Surrogate-model predictions for possibly hypothetical materials (not calculations).

FeNi3Ge2SO11 in No. 163 by ML-r²SCAN+U and HSE06 -> static relative permittivity 10.6
Ca2Se3O8 in No. 2 by ML-r²SCAN+U and HSE06 -> static relative permittivity 8.1
Lu2HfAlZnBO9 in No. 8 by ML-r²SCAN+rVV10 -> static relative permittivity 13.7
InAl3P4 in P-43m by ML-r²SCAN -> static relative permittivity 10.3
MnCrF6·5H2O in No. 5 by ML-PBEsol+U -> static relative permittivity 6.01
La2(N3)NF2 in C2/m by ML-r²SCANh -> static relative permittivity 10.5
CaMnO2 in No. 166 by ML-r²SCAN, with HSE06's ε∞ -> static relative permittivity 19.1
NaSi11N15 in No. 159 by ML-r²SCAN -> static relative permittivity 8.4
Ba3Ta6Zr4O26 in No. 33 by ML-r²SCAN -> static relative permittivity 51.6
K4Li8La3InS3O21 in No. 2 by ML-r²SCAN and HSE06 -> static relative permittivity 11.9
Sr3HgRuS6 in No. 167 by ML-r²SCAN+U and HSE06 -> static relative permittivity 15.1
perovskite TlCoF3 by ML-r²SCAN+U, with HSE06's ε∞ -> static relative permittivity 15.2
ZnWSiN4 in No. 33 by ML-r²SCAN -> static relative permittivity 10.6
PbTi2Se6 in No. 2 by ML-r²SCAN -> static relative permittivity 38.7
Li4Sb2O7 in No. 2 by ML-r²SCAN -> static relative permittivity 11.2
ordered Si0.4Sn0.6Te2 in No. 130 by ML-r²SCAN and PBEsol -> static relative permittivity 21.9
C30H30O4 in No. 2 by ML-r²SCAN -> static relative permittivity 3.90
K5Tl3Re3H6Se12 in No. 2 by ML-r²SCAN -> static relative permittivity 10.2
OsBeSi in Pmn21 by ML-r²SCAN -> static relative permittivity 31.7
LaBiSb3As3O18 in No. 14 by ML-PBEsol -> static relative permittivity 15.7
LaLuSnO5 in No. 5 by ML-r²SCAN+U, with HSE06's ε∞ -> static relative permittivity 15.1
AgZrTeO6 in No. 15 by ML-r²SCAN -> static relative permittivity 14.9
Li2RbGaAs2 in No. 72 by ML-r²SCAN and r²SCAN+rVV10 -> static relative permittivity 12.3
RbC4N5 in P21/c by ML-r²SCAN -> static relative permittivity 3.99
C6H8AgBrN2 in No. 14 by ML-r²SCAN -> static relative permittivity 4.71
NaYHg2Ti4O12 in No. 146 by ML-r²SCANh -> static relative permittivity 83
SnGeTe2 in C2 by ML-r²SCAN+U and PBEsol+U -> static relative permittivity 80
PmSmMgSiO6 in No. 4 by ML-r²SCAN and HSE06 -> static relative permittivity 17.4
Ho2CdS4 in Pnma by ML-r²SCAN -> static relative permittivity 13.6
Li8RuO6 in No. 59 by ML-r²SCAN -> static relative permittivity 9.8
Cu2CdSiTe4 in No. 121 by ML-HSE06 -> static relative permittivity 11.0
Ba2SrS3 in No. 114 by ML-r²SCAN and r²SCAN+rVV10 -> static relative permittivity 12.2